Estimated by a model fitted to DFT

## Fd-3m La2Zr2O7(110) on R-3m RbHoO2(10-14)
estimated r2SCAN+rVV10 results
work of separation W_sep: 0.9 J m⁻²

## Y₅Si₃ (101̄0) [P6₃/mcm] covered by MgB₂ (101̄0) [P6/mmm]
estimated r2SCAN+rVV10 results
work of separation W_sep: 4.2 J m⁻²

## SrTe (100) [Fm3̄m] covered by SrSn (111) [Cmcm]
estimated r2SCAN+rVV10 results
remark: this method failed a lab check: work of separation
work of separation W_sep: 0.5 J m⁻²

## TaRu (110) [P4/mmm] covered by Nb₅Se₄ (110) [I4/m]
estimated r2SCAN+rVV10 results
work of separation W_sep: 2.4 J m⁻²